Output of a DFT surrogate for possibly hypothetical materials (not simulated directly):

Task: estimate the ML-r²SCAN result for CsNbTe2 in R-3m.
Answer: bulk modulus B 40.9 GPa

Task: estimate the ML-r2SCAN+rVV10 result for amorphous Ni84B16 at 2.301 g/cm³ (remark: a learned potential made the glass).
Answer: Young's modulus E 157 GPa

Q: What does ML-r2SCAN with HSE06's shift give for amorphous Ti27.3Ba9.1O63.6 (remark: a learned potential made the glass; this method failed a lab check)?
A: The estimated E_Tauc is 4.29 eV.

Q: What does ML-r2SCAN with HSE06 band edges give for TiAl2 on 3C-SiC(110) (remark: this method failed a lab check)?
A: The Schottky barrier Φn is 0.47 eV.